ML-r²SCAN+rVV10 predicts that Ho2TeSe2(101) surface (space group #70) (remark: 4f levels left out) has a valence band maximum below the vacuum level of 5.5 eV.

ML-r²SCAN predicts that a film of RuO2 on Si(110) has an interface energy E_int of -5.7 J/m2.

ML-r²SCAN gives Ca8IrPt2 (space group Cm) a Drude plasma energy ħΩ_p of 2.3 eV.

ML-r²SCAN+rVV10 gives AgZnGaTe3 (space group Cmm2) (at 300 K) an isotopically pure κph of 2.7 W/m-K.